Task: estimate the ML-DFT (r2SCAN) result for the B20 rhenium monosilicide (110) surface (from the bulk band edges).
Answer: ionization energy 5.22 eV

Task: estimate the ML-DFT (r2SCAN) result for the BF2O3ScSr (0001) surface (space group P-62c).
Answer: E_surf 0.66 J m-2